Surrogate-model predictions

At the ML-estimated r2SCAN+rVV10 level, Fm-3m Rh(110) on P63/mmc Ru(0001) shows a work of separation of 4.7 J/m². According to ML-estimated r2SCAN+rVV10, the Cu2GeTe3(101) [Imm2]/Nb(110) [Im-3m] interface has a work of separation of 2.7 J/m². At the ML-estimated r2SCAN+rVV10 level, the interface between Sr(001) and Mo2N(101) (remark: this method has passed no lab check, and failed one on pairs that react) shows a work of separation of 2.4 J/m². At the ML-estimated r2SCAN+rVV10 level, the Ti2AlC(0001) [P63/mmc]/LaGaO3(100) [Pnma] interface (remark: this method failed a lab check: work of separation) shows a work of separation of 3.4 J/m². According to ML-estimated r2SCAN+rVV10, the ZrB2(0001) [P6/mmm]/CuAu(101) [P4/mmm] interface has a work of separation of 3.8 J/m². At the ML-estimated r2SCAN+rVV10 level, the LaSn3(111) [Pm-3m]/CaIr2P2(0001) [P3221] interface (remark: this method failed a lab check: work of separation) shows a work of separation of 2 J/m². According to ML-estimated r2SCAN+rVV10, the interface between Ni(111) and Li2O(111) (remark: this method failed a lab check: a work of adhesion's change between two substrates) has a work of separation of 0.7 J/m². According to ML-estimated r2SCAN+rVV10, Pm-3m LaZn(110) on Pca21 HfO2(110) (remark: this method failed a lab check: work of separation) has a work of separation of 2.7 J/m². At the ML-estimated r2SCAN+rVV10 level, the TiAl(001) [P4/mmm]/SrPd5(10-10) [P6/mmm] interface shows a work of separation of 4.9 J/m². According to ML-estimated r2SCAN+rVV10, the ErMg(110) [Pm-3m]/TiAl(001) [P4/mmm] interface has a work of separation of 3 J/m². At the ML-estimated r2SCAN+rVV10 level, Pnma Pt2Ge3(100) on Pnma MoGe2(001) shows a work of separation of 3.6 J/m². According to ML-estimated r2SCAN+rVV10, the LuMg(110) [Pm-3m]/LaNi2(111) [Fd-3m] interface has a work of separation of 2.2 J/m². At the ML-estimated r2SCAN+rVV10 level, C2/m TaTe2(20-1) on P-31c Ti3O(10-11) shows a work of separation of 2 J/m². According to ML-estimated r2SCAN+rVV10, the PtP2(110) [Pa-3]/KBr(110) [Fm-3m] interface has a work of separation of 0.4 J/m². At the ML-estimated r2SCAN+rVV10 level, the TaB2(10-11) [P6/mmm]/ZnTe(111)B [F-43m] interface (remark: this method failed a lab check: work of separation) shows a work of separation of 0.7 J/m². According to ML-estimated r2SCAN+rVV10, the CuSe2(001) [Pnnm]/Ti3O(0001) [P-31c] interface has a work of separation of 4.2 J/m². At the ML-estimated r2SCAN+rVV10 level, Pm-3m RbGeI3(110) on Pnma Sr3SiO(100) shows a work of separation of 1 J/m². At the ML-estimated r2SCAN+rVV10 level, F-43m CdSe(110) on Fm-3m NaH(100) shows a work of separation of 0.4 J/m². According to ML-estimated r2SCAN+rVV10, the Y2Ge2O7(100) [P43212]/CuAlO2(01-12) [R-3m] interface has a work of separation of 1 J/m². According to ML-estimated r2SCAN+rVV10, the Al2O3(01-12) [R-3c]/LiTa3O8(010) [C2/c] interface has a work of separation of 2.3 J/m². According to ML-estimated r2SCAN+rVV10, Pnnm CuSe2(010) on I-42d CuInSe2(101) (remark: this method failed a lab check: work of separation) has a work of separation of 0.3 J/m². According to ML-estimated r2SCAN+rVV10, Fm-3m Ag(111) on Pm-3m Ba3SnO(100) has a work of separation of 1.5 J/m². According to ML-estimated r2SCAN+rVV10, P6/mmm ThIr5(0001) on Fm-3m CsH(100) (remark: this method failed a lab check: work of separation) has a work of separation of 1.9 J/m². At the ML-estimated r2SCAN+rVV10 level, the ScNi2(110) [Fd-3m]/SrTiO3(110) [Pm-3m] interface (remark: this method failed a lab check: work of separation) shows a work of separation of 1.9 J/m². According to ML-estimated r2SCAN+rVV10, the ZrC(100) [Fm-3m]/BaBr2(100) [Pnma] interface (remark: this method failed a lab check: work of separation) has a work of separation of 0.4 J/m². According to ML-estimated r2SCAN+rVV10, the interface between Au(001) and TiAl-terminated Ti3AlN(001) (remark: this method has passed no lab check, and failed one on pairs that react) has a work of separation of 3.2 J/m². At the ML-estimated r2SCAN+rVV10 level, the InS(100) [Pnnm]/InP(100) [F-43m] interface shows a work of separation of 0.8 J/m². At the ML-estimated r2SCAN+rVV10 level, the NiSi(001) [Pnma]/HfN(100) [Fm-3m] interface shows a work of separation of 2.5 J/m². At the ML-estimated r2SCAN+rVV10 level, the RhTe(10-11) [P63/mmc]/Rb2Se3(110) [Cmc21] interface (remark: this method failed a lab check: work of separation) shows a work of separation of 0.8 J/m². At the ML-estimated r2SCAN+rVV10 level, the BaMoO3(110) [Pm-3m]/Ta(111) [Im-3m] interface shows a work of separation of 2.9 J/m². According to ML-estimated r2SCAN+rVV10, the NiSi2(110) [Fm-3m]/Sb(0001) [R-3m] interface has a work of separation of 0.7 J/m². According to ML-estimated r2SCAN+rVV10, P4/nmm NdOCl(001) on Fm-3m NaBr(110) has a work of separation of 0.3 J/m².